# Predictions of a model fitted to DFT for real and hypothetical materials (not first-principles results)

| crystal | functional | remark | predicted Tauc gap [eV] |
|---|---|---|---|
| amorphous Si82Al9Y9 oxynitride with 23% N | ML-r2SCAN with HSE06's shift | a learned potential made the glass; this method failed a lab check | 5.43 |
| a-Sb<sub>55</sub>Si<sub>27</sub>Te<sub>18</sub> | ML-r2SCAN with HSE06's shift | a learned potential made the glass; this method failed a lab check | 0.30 |
| a-Al<sub>0.54</sub>Ta<sub>0.46</sub>O<sub>1.96</sub> | ML-r2SCAN with HSE06's shift | a learned potential made the glass; this method failed a lab check | 4.91 |
| a-La<sub>17</sub>S<sub>45</sub>Se<sub>38</sub> | ML-r2SCAN with HSE06's shift | a learned potential made the glass; this method failed a lab check | 1.84 |
| a-Pb<sub>11</sub>Se<sub>21</sub>Te<sub>68</sub> | ML-r2SCAN with HSE06's shift | a learned potential made the glass; this method failed a lab check | 0.56 |
| a-Ga<sub>22</sub>Ge<sub>52</sub>S<sub>26</sub> | ML-r2SCAN with HSE06's shift | a learned potential made the glass; this method failed a lab check | 0.76 |
| amorphous La61Ti25Hf14 oxide | ML-r2SCAN with HSE06's shift | a learned potential made the glass; this method failed a lab check | 4.69 |
| amorphous Ge8Te62Se30 | ML-r2SCAN with HSE06's shift | a learned potential made the glass; this method failed a lab check | 0.68 |
| a-Ge<sub>7</sub>Te<sub>93</sub> | ML-r2SCAN with HSE06's shift | a learned potential made the glass; this method failed a lab check | 0.50 |
| a-Ge<sub>29</sub>Sb<sub>22</sub>Se<sub>13</sub>Te<sub>36</sub> | ML-r2SCAN with HSE06's shift | a learned potential made the glass; this method failed a lab check | 0.52 |
| a-Zn<sub>0.71</sub>Si<sub>0.18</sub>Y<sub>0.11</sub>O<sub>x</sub>N<sub>y</sub> (N/(N+O) = 0.47) | ML-r2SCAN with HSE06's shift | a learned potential made the glass; this method failed a lab check | 2.64 |
| amorphous Zr53Fe33Ti14 oxide | ML-r2SCAN with HSE06's shift | a learned potential made the glass; this method failed a lab check | 4.19 |